Estimates, from a fitted model

Columns: ML-estimated bandgap [eV]; ML-estimated thermal conductivity κ [W/(m K)]; ML-estimated Debye characteristic temperature [K]
MnBr2O6: 2.60, 2.3, 250
MgHgGeTe4: 0.97, 0.73, 160
Al0.3Ga0.7P: 2.35, 30, 460
K2Rb2SnS4: 2.93, 0.8, 170
Rb2AgBiBr6: 2.10, 0.37, 140
K2Na4Mg0.2Co1.8O5: 1.66, 1.7, 330
KVH3NO3: 3.15, 1.6, 320
Zn2PAu2Cl7: 3.04, 0.58, 130
K2InAgBr6: 2.59, 0.47, 140
Na5Te4Ga: 2.06, 0.9, 170
Rb9Sb12.22P0.78S24: 2.01, 0.80, 160
Pb0.96Ge0.04Se: 0.23, 1.5, 170
SrPdF6: 2.94, 1.4, 270
K2Nd2Ti3S10: 1.18, 0.9, 270
Ba2Y0.95Tm0.05TaO6: 4.55, 3.3, 440
K3AsP2S11: 2.58, 1.0, 210